README: all listed values are machine-learned estimates of what the stated method would give and should not be cited as calculations or measurements. Some random noise has been added.

Estimated HSE06 predicts the cluster binding energy (isolated neutral vacancy and dopants minus the neutral cluster) for the C3BV complex in silicon to be 2.1 eV.
In this work, the attachment energy (one extra neutral interstitial joining a neutral cluster, positive if bound) for an interstitial Cu atom bound to a vacancy with four Ga on neighbouring lattice sites in silicon at the estimated HSE06 level is about 2.22 eV.
If estimated HSE06 is used for the defect in silicon made by adding the Ag_i defect to a dopant-vacancy complex of composition Te2V (remark: all defects neutral), the resulting stepwise interstitial binding energy is 3.09 eV.
The predicted neutral-pair binding energy for the nearest-neighbour pair of Li occupying one Si site and an extra W atom between lattice sites in SiGe, using estimated HSE06, is 2.0 eV.
Estimated HSE06 incremental binding energy (separate cluster and interstitial minus the combined complex, all neutral) for silicon containing one Sc atom in an interstitial position attached to a vacancy whose nearest neighbours include four Sn: about 0.90 eV.
Based on estimated HSE06, the binding energy (cost of moving the two defects far apart, all species neutral) for an interstitial Ta atom and Na at an interstitial site on neighbouring sites in Si is estimated at 0.87 eV.
Within the estimated HSE06 approximation, the pair binding energy for the first-neighbour pair formed by substitutional H and the O_i defect in Ge (Fd-3m) (remark: all defects neutral) takes the value 1.5 eV.
The estimated HSE06 number for the vacancy-dopant cluster binding energy (amount by which the neutral cluster lies below all its isolated neutral parts) of a cluster of two Ge and two Sn substituted next to a vacancy in silicon is about 3.10 eV.
We report the estimated HSE06 defect-pair binding energy (all species neutral, positive for attraction) for the W interstitial with the N_Si substitutional defect as its nearest neighbour in silicon as about 2.2 eV.
Checked the estimated HSE06 pair dissociation energy (energy needed to split the neutral pair into isolated neutral defects) for an interstitial Li atom next to substitutional Mo on the Si site in Si and got about 1.6 eV.
For a system consisting of substitutional Re on the Ge site next to the S_i defect in SiGe, the estimated HSE06 association energy (energy released on pairing, with all species neutral) is about 1.1 eV.
Question: For the complex formed when an interstitial Cl atom joins a vacancy with two Sb on neighbouring lattice sites in Si, what is the trapping energy (energy released when the neutral cluster binds one more neutral interstitial) in estimated HSE06? Answer: 3.27 eV.
Within the estimated HSE06 approximation, the binding energy of the added interstitial for interstitial Na bound to a complex of one vacancy and one Sb on adjoining lattice sites in silicon (remark: all defects neutral) takes the value about 2.3 eV.
Note that the estimated HSE06 defect-pair binding energy for one B atom in place of a host Ge atom with H substituting for Si as its nearest neighbour in SiGe, ordered as zinc blende (the real alloy is random) (remark: all defects neutral) is 0.71 eV.
